Estimates, from a fitted model

// TaWO: ML-estimated C_11 is 672 GPa